Properties predicted by machine learning (not calculations).

According to ML-HSE, Ba4 O10 Sn3 (space group No. 139) has a bandgap calculated with spin–orbit coupling (SOC) of 3.1 eV. At the ML-r2SCAN+U level, O12 Pb1 V6 (space group No. 148) shows a slope of ln(magnetic moment) vs. ln(volume) of 0.3. At the ML-r2SCAN+rVV10 level, the Fm-3m Ir(100)/Pnma NiGe(011) interface, fit 2 shows a work function difference (Ir minus NiGe) of 0.9 eV. According to ML-r²SCAN, Hf3Ti2Ir3 (space group P63/mcm) has a zero-point energy of 26 meV/atom. According to ML-r²SCAN, Co3 Pd2 Pt1 (space group No. 164) has a centroid of the phonon DOS of 161 cm⁻¹. At the ML-r2SCAN with HSE06 band edges level, a TiCu2Al/3C-SiC(110) Schottky junction (remark: this method failed a lab check) shows a Schottky barrier to the valence band of 1.7 eV. According to ML-r2SCAN+rVV10, C8H21NO4S (space group No. 2) has an average sound velocity of 2.5 km s⁻¹. According to ML-r2SCAN+rVV10 with HSE06 band edges, a Rh atom occupying a Bi lattice site in Bi2 S5 Si1 (space group No. 14) (growth conditions most conducive to defect formation) (remark: further charges may be stable) has a formation energy in the 0 charge state with the Fermi level at the valence band maximum of 1.4 eV. At the ML-r²SCAN level, Pd2 Ti3 V1 (space group No. 164) shows a Fermi velocity vF (rms) of 2.2 ×10⁵ m/s. At the ML-r²SCAN level, BaAl (space group Cmcm) shows a luminous transmittance of a 10 nm thick film of 32 %. According to ML-r2SCAN+rVV10 and r2SCAN, Sr1 Te4 Y2 (space group No. 62) has a mean longitudinal optical phonon energy of 21 meV. At the ML-r²SCAN level, Ba4 Cu1 Ge4 Zn1 (space group No. 166) shows a reflectance at a wavelength of 450 nm of 41 %.